These calculated values have been blurred a little, so none is exact.

The partition energy E<sub>part</sub> (in Al<sub>0.25</sub>Ga<sub>0.75</sub>As − in GaAs) for substitutional Sc on the Al or Ga site at the Al<sub>0.25</sub>Ga<sub>0.75</sub>As/GaAs(001) heterointerface (1.56×10¹⁴ per cm²), according to approximate HSE06, is 0.00 eV.
In this work, the E<sub>mig</sub> for 3D diffusion for Sn migration by the interstitial mechanism in ZnSe (F-43m, zinc-blende, charge 0) at the approximate r²SCAN level is about 0.23 eV.
Question: For the Si/Si<sub>0.75</sub>Ge<sub>0.25</sub>(001) heterostructure with Pb replacing an interfacial Ge or Si atom (0.83×10¹⁴ per cm²) (remark: the alloy is an ordered stand-in), what is the energy of segregation from the silicon interior to the interface in approximate r²SCAN? Answer: 0.01 eV.
In this work, the valence band step from SrZnF<sub>4</sub> to YOF for an YOF(01-12)/SrZnF<sub>4</sub>(112) heterostructure at the approximate r2SCAN+rVV10 with HSE06 band edges level is 2.32 eV.
The approximate r2SCAN (Ansatz, unrelaxed) value of the E<sub>seg</sub> (bulk → site) for the B dopant occupying Si site 1 in plane 1 of an amorphous Ti<sub>0.50</sub>Si<sub>0.50</sub> contact to Si (2 Ti and 3 Si nearest neighbors, sample 13) is -0.37 eV.
